A fitted model's guesses for known or invented materials (not calculations):

formula  space group  case  functional  remark  result
PbSnO3/AgNbO3 heterojunction, pseudomorphic on KTaO3(001)  -  -  an ML model of a dielectric-dependent hybrid + SOC  this method failed a lab check  valence-band offset (first layer minus the second layer) -0.28 eV
A15 W  -  dilute Se impurity  ML-r2SCAN meta-GGA  -  solution energy relative to the elemental solute 2.69 eV
Ti  #194  dilute Ge impurity  ML-r2SCAN meta-GGA  -  solution energy relative to the elemental solute -1.35 eV
Al3Sc(111) on Hf-ended SrHfO3(101) (orthorhombic perovskite structure)  -  -  ML-r2SCAN+rVV10 with HSE06 band edges  -  barrier height ΦBn 2.01 eV